Surrogate-model predictions

## SrCaSi (001)/KBrO3 (11-20) interface
estimated r2SCAN+rVV10 results
interface separation energy: 1.3 J/m²

## SiO2 (100) [P41212]/GeAsSe (001) interface
estimated r2SCAN+rVV10 results
interface separation energy: 0.1 J/m²

## RbSmSe2 (0001)/CsICl2 (11-20) interface
estimated r2SCAN+rVV10 results
interface separation energy: 0.3 J/m²

## PtSi (101)/Hf5Al3N (0001) interface
estimated r2SCAN+rVV10 results
interface separation energy: 3.6 J/m²

## Fddd InOF(100) on I4/mcm TlInSe2(110)
estimated r2SCAN+rVV10 results
interface separation energy: 1.5 J/m²

## TaS2 (0001)/CuAlTe2 (110) interface
estimated r2SCAN+rVV10 results
remark: this method failed a lab check: work of separation
interface separation energy: 0.2 J/m²

## Ga (010) bonded to LiYF4 (101) (scheelite structure)
estimated r2SCAN+rVV10 results
remark: this method failed a lab check: a work of adhesion's change between two substrates
work of interfacial separation per unit area: 0.4 J/m²

## P63/mmc Zr(0001) on Imma BaPbO3(001)
estimated r2SCAN+rVV10 results
remark: this method failed a lab check: work of separation
interface separation energy: 5.7 J/m²

## I4/mcm W5Si3(110) on R-3m PtCoO2(0001)
estimated r2SCAN+rVV10 results
interface separation energy: 6.5 J/m²

## CsBr (100)/SrHfO3 (010) interface
estimated r2SCAN+rVV10 results
interface separation energy: 0.4 J/m²

## Ni2Si (001)/Cs2P3 (100) interface
estimated r2SCAN+rVV10 results
remark: this method failed a lab check: work of separation
interface separation energy: 1.2 J/m²

## Sb(0001) on MgB-ended MgB2(10−14) (aluminium diboride structure)
estimated r2SCAN+rVV10 results
remark: this method has passed no lab check, and failed one on pairs that react
work of interfacial separation per unit area: 0.9 J/m²

## RbLuSe2 (0001)/SrZn2P2 (0001) interface
estimated r2SCAN+rVV10 results
interface separation energy: 0.3 J/m²

## Sc5Ge3 (10-10)/ZrGe2 (010) interface
estimated r2SCAN+rVV10 results
interface separation energy: 3.1 J/m²

## BeTe (100)/BaSiO3 (001) interface
estimated r2SCAN+rVV10 results
interface separation energy: 1.3 J/m²

## NbSi2 (0001)/NdHg (111) interface
estimated r2SCAN+rVV10 results
interface separation energy: 2.5 J/m²